Estimates, from a fitted model

Columns: ML-estimated thermal conductivity κ [W m⁻¹ K⁻¹]; ML-estimated bulk modulus [GPa]; ML-estimated melting point [K]
Sm3Y(SeO)3 | 2.3, 86, 2000
Ag3SbSe4 | 0.43, 38.7, 850
SrMgTiO4 | 2.9, 139, 2000
Be2InCu | 59, 103, 1100
Tl2Si2S5 | 0.9, 19.4, 860
trigonal Rb3Bi2H3I6 (P-3m1, No. 164) | 0.39, 11.6, 560
rhombohedral AgRhSe2 (R3m, No. 160) | 1.1, 79, 1200
KNaSn2Cl6 | 0.52, 15.6, 500
cesium selenide | 0.78, 13.8, 920
Sc0.13Al0.87N | 9, 187, 2300
CoAg3PdSeS4 | 0.64, 62, 970
La2ReAs8Br2O18 | 1.8, 35.7, 990
Rb4PbF6 | 0.64, 24.2, 940
orthorhombic TlInSiTe4 (Pnma, No. 62) | 0.46, 20.0, 810
orthorhombic SrSeS4 (Cmcm, No. 63) | 1.3, 28.6, 820
CsTe4Y | 0.9, 28.8, 1300
monoclinic Lu2Er2Dy2Si6O21 (C2/m, No. 12) | 4.1, 159, 2100
CsSe | 0.69, 13.7, 890
Na6Tl2Sb3 | 0.9, 22.9, 830
Sm0.55Y0.45 | 9, 39.0, 1300
orthorhombic BaHfSe3 (Pnma, No. 62) | 0.9, 63, 1800
rhombohedral CrGeS3 (R-3, No. 148) | 3.6, 41.1, 1200
Ba0.999Nd0.001F2.001 | 6.6, 57, 1600
CuZr(OH)6 | 2.4, 51, 830
Al3SiAg3TeS10 | 0.52, 34.0, 1000
YCdSb | 7.0, 59, 1600
Ca2MgAs2 | 2.2, 46.6, 1600
Si2Zn | 16, 80, 980
P-4m2 Hg4Te3Se | 1.0, 45.2, 940
KNa2I3 | 1.1, 14.6, 840
ordered SrS0.75Se0.25 | 5.9, 53, 2400
Hf0.64Ta0.36B | 53, 234, 3200